Calculated results with some random noise added

approximate HSE06 run on α-Al2O3, 1NN complex of one Ga atom in place of a host Al atom with C on the Al sublattice (remark: C_Al–Ga_Al(-5) can rearrange into a lower defect; C_Al–Ga_Al(-5) has rearranged away from the named sites; the host may rearrange around C_Al–Ga_Al(-5); some electrons of C_Al–Ga_Al(-5) may be the host's own; C_Al–Ga_Al(-5) may not be converged; the host may rearrange around C_Al(-3); some electrons of Ga_Al(-2) may be the host's own) finished: binding energy (positive if they attract) (C_Al(-3) + Ga_Al(-2) → C_Al–Ga_Al(-5)) = 1.87 eV
approximate HSE06 run on polar orthorhombic HfO2, V_Hf vacancy next to an O vacancy (remark: v_Hf(-4) may not be converged; v_Hf can rearrange into a lower defect) finished: binding energy of the -2 complex = 3.14 eV
approximate HSE06 run on 3C-SiC (F-43m), nearest-neighbour pair of a single B atom replacing Si and the Si vacancy (remark: B_Si–v_Si can rearrange into a lower defect; v_Si can rearrange into a lower defect) finished: stabilization energy of the pair in B_Si(-1) + v_Si(-1) → B_Si–v_Si(-2) = -0.15 eV
approximate HSE06 run on α-quartz SiO2, Al on Si's site next to Mg on Si's site finished: complex binding energy, Al_Si(-1) + Mg_Si(-1) → Al_Si–Mg_Si(-2) = -0.15 eV